* cubic Fe₂₀Si₃P₆ (space group Fm3̄m): ML-DFT (r2SCAN) lead of parallel spins over the best other order 7 meV per magnetic atom